Surrogate-model predictions

Calculations on one Fe atom in an interstitial position and O substituting for Si side by side in silicon with ML-predicted HSE06 yield a binding energy of the complex formed via O_Si(0) + Fe_i(+1) → O_Si–Fe_i(+1) of 1.28 eV. Calculations on F at an interstitial site immediately neighbouring a single Li interstitial in 4H-SiC with ML-estimated HSE06 (remark: shallow levels aren't counted) yield a position of the +2/0 level above the VBM of 0.56 eV. Calculations on a complex of an empty Al lattice site and Ta substituting for Al at nearest-neighbour separation in wurtzite AlN with estimated HSE06 (remark: shallow levels aren't counted) yield a thermodynamic charge transition level (0/-1) from the valence band of 2.03 eV. Calculations on a complex of the Mg_Si substitutional defect and Lu at a site normally held by Si at nearest-neighbour separation in α-quartz SiO2 with ML-estimated HSE06 yield a binding energy (positive if they attract) (Fermi level at mid-gap) of -0.3 eV. Calculations on N at a site normally held by O directly beside an interstitial Co atom in m-ZrO2 with ML-predicted HSE06 (remark: shallow levels aren't counted) yield a 0/-1 level, VBM-referenced of 4.27 eV.